## VPd (space group P4/mmm)
ML-r2SCAN results
transverse elastic wave velocity vt: 3.03 km s⁻¹

## Sr2IrMoN (space group P4/mmm, tetragonal)
ML-r2SCAN results
transverse elastic wave velocity vt: 2.44 km s⁻¹

## Nb4ZnC2S (space group P-6m2, hexagonal)
ML-r2SCAN results
transverse elastic wave velocity vt: 3.82 km s⁻¹

## LaNdO3 (space group R3c, rhombohedral)
ML-r2SCAN results
transverse elastic wave velocity vt: 2.63 km s⁻¹

## Zr2RhIr (space group P4/mmm)
ML-r2SCAN results
transverse elastic wave velocity vt: 1.67 km s⁻¹

## Sr2Cu3Sn5 (space group Ibam, orthorhombic)
ML-r2SCAN results
transverse elastic wave velocity vt: 1.98 km s⁻¹

## BaY5V6 (space group Cmmm, orthorhombic)
ML-r2SCAN results
transverse elastic wave velocity vt: 2.11 km s⁻¹

## Nb3Os (space group Imm2, orthorhombic)
ML-r2SCAN results
transverse elastic wave velocity vt: 2.84 km s⁻¹

## TiTaNiAu (space group P4mm)
ML-r2SCAN results
transverse elastic wave velocity vt: 2.44 km s⁻¹

## Mg9Zr4Nb3PPt3 (space group R-3m, rhombohedral)
ML-r2SCAN results
transverse elastic wave velocity vt: 2.79 km s⁻¹

## Ca3Mo2O9 (space group P21/m, monoclinic)
ML-r2SCAN results
transverse elastic wave velocity vt: 3.20 km s⁻¹

## TaNbCrMn (space group F-43m, cubic)
ML-r2SCAN results
transverse elastic wave velocity vt: 2.83 km s⁻¹

## NiIrGe2 (space group C2/m)
ML-r2SCAN results
transverse elastic wave velocity vt: 2.62 km s⁻¹

## Ca2Pd3Ge2 (space group Pmma)
ML-r2SCAN results
transverse elastic wave velocity vt: 2.33 km s⁻¹

## Y4ZnGe2 (space group C2/m, monoclinic)
ML-r2SCAN results
transverse elastic wave velocity vt: 2.77 km s⁻¹

## Y4Pt3Al (space group Pm, monoclinic)
ML-r2SCAN results
transverse elastic wave velocity vt: 1.86 km s⁻¹

## MgSe (space group Fm-3m, cubic)
ML-r²SCAN+rVV10 results
transverse elastic wave velocity vt: 3.33 km s⁻¹

## Zr5Ga2Sb2 (space group Cmce, orthorhombic)
ML-r2SCAN results
transverse elastic wave velocity vt: 2.72 km s⁻¹

## Rh2MoGa (space group P4/mmm)
ML-r2SCAN results
transverse elastic wave velocity vt: 3.39 km s⁻¹

## NaTl3PdSe3O9 (space group P-3m1, trigonal)
ML-r2SCAN results
transverse elastic wave velocity vt: 1.47 km s⁻¹

## BaPt2SiSb (space group P21/m)
ML-r2SCAN results
transverse elastic wave velocity vt: 1.80 km s⁻¹

## BaSrAgZn (space group F-43m, cubic)
ML-r2SCAN results
transverse elastic wave velocity vt: 1.58 km s⁻¹

## Sr4Ca2Y15Mg10Sn5 (space group R3m, rhombohedral)
ML-r2SCAN results
transverse elastic wave velocity vt: 2.50 km s⁻¹

## Zr2ReFe3 (space group R-3m, rhombohedral)
ML-r2SCAN results
transverse elastic wave velocity vt: 2.78 km s⁻¹